Estimates, from a fitted model

Columns: ML-estimated lattice constant a [Å]; ML-estimated modulus of compression [GPa]; ML-estimated shear modulus G [GPa]
Dy2Pt2O7 pyrochlore 10.02 221 92
EuMo16O44 (R-3) 10.89 44.6 28.0
VC0.1752In0.7008 (Fm-3m) 7.96 133 67
EuRuAsO (P4/nmm) 4.035 85 44.4
Ni0.79Cu0.21Co2S4 (Fd-3m) 9.63 116 45.2
LaCrSi3 (I4mm) 5.452 99 67
La0.85Fe4Sb11.64As0.36 (Im-3) 9.30 91 59
Y0.6Gd0.4Ge2 (P6/mmm) 4.680 77 32.2
Ce3Rh2 (R-3) 10.26 60 15.7
NiGeF6 (R-3) 5.006 33.2 37.7
Fe2CoTeO6 (I4/m) 7.24 111 45.6
YCs5 (P6/mmm) 7.41 2.90 1.22
HfSn0.43Cu1.57 (P63/mmc) 6.039 131 63
Rb0.9Cs0.1NiBr3 (P63/mmc) 7.66 18.4 7.9